Machine-learning estimates, not calculations

Within ML-predicted r²SCAN+rVV10, a Pt(100) [Fm-3m]/SrMoO4(001) [I4_1/a] stack (remark: this method failed a lab check: work of separation) is found to have an interface separation energy of 0.9 J/m². Cu(111) on ZnO(10−10) (wurtzite structure) was studied in ML-predicted r²SCAN+rVV10 (remark: this method failed a lab check: a work of adhesion's change between two substrates), where its work of interfacial separation per unit area equals 1.6 J/m². Within ML-predicted r²SCAN+rVV10, a FePt(001) [P4/mmm]/Ru2Si(001) [Pnma] stack is found to have an interface separation energy of 4.41 J/m². a Mg2NF(101) [I4_1/amd]/Sr3BiN(100) [Pm-3m] stack was studied in ML-predicted r²SCAN+rVV10, where its interface separation energy equals 0.81 J/m². Within ML-predicted r²SCAN+rVV10, a TaNi3(001) [Pmmn]/Co(10-10) [P6_3/mmc] stack is found to have an interface separation energy of 5.06 J/m². Within ML-predicted r²SCAN+rVV10, an Y3Ge5(001) [Fdd2]/B13C2(01-15) [R-3m] stack is found to have an interface separation energy of 2.68 J/m². Within ML-predicted r²SCAN+rVV10, a Hf3AlN(001) [Cmcm]/DyH2(111) [Fm-3m] stack is found to have an interface separation energy of 1.84 J/m². Pm-3m Ti3AlC(100) on P4/mbm Mo3B2(201) was studied in ML-predicted r²SCAN+rVV10, where its interface separation energy equals 4.22 J/m².